Machine-learning estimates, not calculations

{"compound": "m-ZrO2", "system": "pair made of interstitial sodium and aluminum incorporated on the zirconium sublattice", "method": "ML-predicted HSE06", "complex binding energy (neutral defects, positive if bound) [eV]": 5.18}
{"compound": "α-Al2O3", "space_group": "R-3c, #167", "system": "pair made of interstitial manganese and an oxygen-site vacancy", "method": "estimated HSE06", "complex binding energy (neutral defects, positive if bound) [eV]": 1.52}
{"compound": "cubic Sc2O3", "space_group": "Ia-3, #206", "system": "pair made of a scandium-site vacancy and scandium on the oxygen site", "method": "ML-HSE06", "complex binding energy (Sc_O^× + V_Sc′′′ -> (Sc_O-V_Sc)′′′, positive if bound) [eV]": 1.94}
{"compound": "rutile TiO2", "space_group": "P42/mnm", "system": "Cl on O's site next to Se on O's site", "method": "estimated HSE06", "complex binding energy (Cl_O^••• + Se_O^•••• -> (Cl_O-Se_O)^•••••••, positive if bound) [eV]": -0.12}
{"compound": "cubic InP", "space_group": "F-43m, #216", "system": "pair made of sodium incorporated on the indium sublattice and beryllium incorporated on the indium sublattice", "method": "estimated HSE06", "complex binding energy (neutral defects, positive if bound) [eV]": 0.63}
{"compound": "bixbyite In2O3", "space_group": "Ia-3, #206", "system": "pair made of sulfur incorporated on the oxygen sublattice and fluorine incorporated on the oxygen sublattice", "method": "ML-estimated HSE06", "complex binding energy (F_O^• + S_O^•••••• -> (F_O-S_O)^•••••••, positive if bound) [eV]": -1.48}
{"compound": "4H-SiC", "system": "pair made of scandium incorporated on the silicon sublattice and chlorine incorporated on the carbon sublattice", "method": "estimated HSE06", "complex binding energy (Cl_C^× + Sc_Si′ -> (Cl_C-Sc_Si)′, positive if bound) [eV]": 1.08}
{"compound": "hexagonal La2O3", "system": "pair made of fluorine incorporated on the oxygen sublattice and arsenic incorporated on the lanthanum sublattice", "method": "estimated HSE06", "complex binding energy (As_La′′′′ + F_O^• -> (As_La-F_O)′′′, positive if bound) [eV]": 1.02}
{"compound": "monoclinic HfO2", "space_group": "P21/c", "system": "Li on Hf's site next to W on Hf's site", "method": "ML-predicted HSE06", "complex binding energy (Li_Hf′ + W_Hf^•• -> (Li_Hf-W_Hf)^•, positive if bound) [eV]": 0.79}
{"compound": "diamond-cubic Ge", "system": "pair made of interstitial nitrogen and a substitutional tellurium impurity", "method": "ML-HSE06", "complex binding energy (p-type limit, E_F = E_v, positive if bound) [eV]": 0.28}
{"compound": "α-quartz SiO2", "space_group": "P3221", "system": "Br on O's site next to S on O's site", "method": "ML-predicted HSE06", "complex binding energy (Br_O^• + S_O^• -> (Br_O-S_O)^••, positive if bound) [eV]": -0.34}
{"compound": "diamond cubic Si", "system": "pair made of a substitutional platinum impurity and a substitutional germanium impurity", "method": "estimated HSE06", "complex binding energy (Ge_Si^× + Pt_Si^•• -> (Ge_Si-Pt_Si)^••, positive if bound) [eV]": 0.01}
{"compound": "alpha-SnO", "space_group": "P4/nmm", "system": "K on Sn's site next to Mg on Sn's site", "method": "surrogate HSE06", "complex binding energy (K_Sn′ + Mg_Sn^× + h⁺ -> (K_Sn-Mg_Sn)^×, positive if bound) [eV]": 0.41}
{"compound": "cubic CdTe", "system": "pair made of lithium incorporated on the cadmium sublattice and iodine incorporated on the tellurium sublattice", "method": "estimated HSE06", "complex binding energy (E_F = E_v + E_g/2, positive if bound) [eV]": 0.56}
{"compound": "cubic Y2O3", "space_group": "Ia-3", "system": "Ge on Y's site next to S on O's site", "method": "ML-estimated HSE06", "complex binding energy (Ge_Y^• + S_O^•• -> (Ge_Y-S_O)^•••, positive if bound) [eV]": 1.07}
{"compound": "cuprite Cu2O", "system": "pair made of fluorine incorporated on the oxygen sublattice and cadmium incorporated on the copper sublattice", "method": "estimated HSE06", "complex binding energy (neutral defects, positive if bound) [eV]": 1.73}
{"compound": "tetragonal HfSiO4", "space_group": "I4_1/amd, #141", "system": "pair made of scandium incorporated on the silicon sublattice and chlorine incorporated on the oxygen sublattice", "method": "surrogate HSE06", "complex binding energy (Cl_O′ + Sc_Si′ -> (Cl_O-Sc_Si)′′, positive if bound) [eV]": 0.01}
{"compound": "2H-MoS2", "system": "pair made of tungsten incorporated on the molybdenum sublattice and arsenic incorporated on the sulfur sublattice", "method": "estimated HSE06", "complex binding energy (As_S^× + W_Mo^× -> (As_S-W_Mo)^×, positive if bound) [eV]": 0.01}
{"compound": "monoclinic Ga2O3", "system": "pair made of interstitial hydrogen and phosphorus incorporated on the gallium sublattice", "method": "surrogate HSE06", "complex binding energy (P_Ga^× + H_i^• -> (P_Ga-H_i)^•, positive if bound) [eV]": 0.85}
{"compound": "zinc blende ZnSe", "system": "pair made of arsenic incorporated on the zinc sublattice and aluminum incorporated on the zinc sublattice", "method": "ML-HSE06", "complex binding energy (n-type limit, E_F = E_c, positive if bound) [eV]": 0.6}
{"compound": "alpha-quartz GeO2", "space_group": "P3_121, #152", "system": "pair made of an oxygen-site vacancy and iron incorporated on the germanium sublattice", "method": "ML-predicted HSE06", "complex binding energy (neutral defects, positive if bound) [eV]": 0.9}
{"compound": "wurtzite AlN", "space_group": "P63mc", "system": "Mg on Al's site next to Si on N's site", "method": "estimated HSE06", "complex binding energy (Mg_Al′ + Si_N^••• -> (Mg_Al-Si_N)^••, positive if bound) [eV]": 2.36}
{"compound": "zircon-type ZrSiO4", "system": "pair made of a zirconium-site vacancy and sulfur incorporated on the oxygen sublattice", "method": "ML-HSE06", "complex binding energy (S_O^× + V_Zr^× -> (S_O-V_Zr)^×, positive if bound) [eV]": 5.54}
{"compound": "ceria (CeO2)", "system": "pair made of a cerium-site vacancy and fluorine incorporated on the oxygen sublattice", "method": "surrogate HSE06", "complex binding energy (F_O^• + V_Ce′ -> (F_O-V_Ce)^×, positive if bound) [eV]": 0.61}
{"compound": "wurtzite ZnO", "system": "pair made of a native oxygen interstitial and chlorine incorporated on the oxygen sublattice", "method": "ML-predicted HSE06", "complex binding energy (neutral defects, positive if bound) [eV]": -0.12}
{"compound": "wurtzite GaN", "system": "pair made of interstitial chromium and scandium incorporated on the gallium sublattice", "method": "estimated HSE06", "complex binding energy (neutral defects, positive if bound) [eV]": 0.41}
{"compound": "cubic diamond (C)", "system": "pair made of interstitial iron and a substitutional germanium impurity", "method": "estimated HSE06", "complex binding energy (Ge_C^× + Fe_i′ -> (Ge_C-Fe_i)′, positive if bound) [eV]": 0.84}
{"compound": "rhombohedral perovskite LaAlO3", "system": "pair made of interstitial nitrogen and silicon incorporated on the aluminum sublattice", "method": "ML-estimated HSE06", "complex binding energy (Si_Al^• + N_i^••• -> (Si_Al-N_i)^••••, positive if bound) [eV]": -0.04}
{"compound": "monoclinic HfZrO4", "space_group": "Pc, #7", "system": "pair made of interstitial copper and iron incorporated on the hafnium sublattice, ordered alloy", "method": "ML-HSE06", "complex binding energy (Fe_Hf^× + Cu_i^•• -> (Fe_Hf-Cu_i)^••, positive if bound) [eV]": 0.71}
{"compound": "2H-WSe2", "space_group": "P63/mmc", "system": "La on W's site next to Zn on W's site", "method": "ML-HSE06", "complex binding energy (La_W′ + Zn_W^× -> (La_W-Zn_W)′, positive if bound) [eV]": 1.18}
{"compound": "zinc blende GaP", "space_group": "F-43m, #216", "system": "pair made of yttrium incorporated on the gallium sublattice and hafnium incorporated on the gallium sublattice", "method": "ML-predicted HSE06", "complex binding energy (Hf_Ga^• + Y_Ga^× -> (Hf_Ga-Y_Ga)^•, positive if bound) [eV]": 0.04}
{"compound": "beta-Si3N4", "space_group": "P63/m", "system": "Nb on Si's site next to Sn on Si's site", "method": "estimated HSE06", "complex binding energy (Nb_Si^× + Sn_Si′′ -> (Nb_Si-Sn_Si)′′, positive if bound) [eV]": 0.82}